Surrogate-model predictions

At the surrogate DFT (r2SCAN) level, the S–vacancy pair moving on the P sublattice in zinc-blende InP (F-43m) (2- charge state) shows a migration barrier of 2.38 eV.